# A fitted model's guesses for known or invented materials (not first-principles results)

Q: What does ML-r2SCAN with spin–orbit coupling give for C16H10O10V2 in P-1?
A: The magnitude of the valence-band spin splitting is 0.00 meV.

Q: What does ML-r2SCAN with spin–orbit coupling give for Ba₇Hf₄O₂₄SrZr₄ in P1, No. 1?
A: The r2SCAN band gap with spin-orbit coupling is 4.10 eV.

Task: estimate the ML-r2SCAN+rVV10 result for SrSb2Se4 in I222.
Answer: energy distance from the lowest conduction band to the next 0.29 eV

Task: estimate the ML-r²SCAN result for CaGa₂Rh₃ in Cmmm, No. 65.
Answer: interband imaginary permittivity ε″ at 3 eV 9.4